Estimates, from a fitted model

Columns: ML-estimated refractive index; ML-estimated characteristic Debye temperature [kelvin]
La3Si2IO8: 1.93, 365
F11Ni2Sr2Yb: 1.47, 370
Ba2H4O10P2Zn: 1.67, 355
I3NiRb: 2.11, 121
K2Ni2S2.98Se0.02O12: 1.61, 421
NbO7Tm3: 2.07, 435
H2I5Na3: 1.81, 129
Bi2B1.6Nd6.4O15: 2.14, 343
NbS(AsS4): 2.69, 225
Cl15Fe2KSe2: 2.00, 169
BaC2O6Sr: 1.64, 349
B12Fe8O41Y10: 1.84, 566
Sn0.6Ge0.4In6Te10 (P3221): 3.17, 154
Fe2Ga3LiO8: 2.13, 569
BeCs2F4: 1.43, 191
Ba2HfO6Ti: 2.22, 482
Eu2GeO4: 1.97, 332
Lu2Se3: 2.63, 216
Ba3Al2(TiO4)3: 1.99, 450
Na2S9Sn4: 2.51, 234
TbMoO4Br: 1.97, 277
C2Li2MgO6: 1.62, 600
O12Rb2S3Zn2: 1.57, 319
CrHoO6Se: 1.99, 494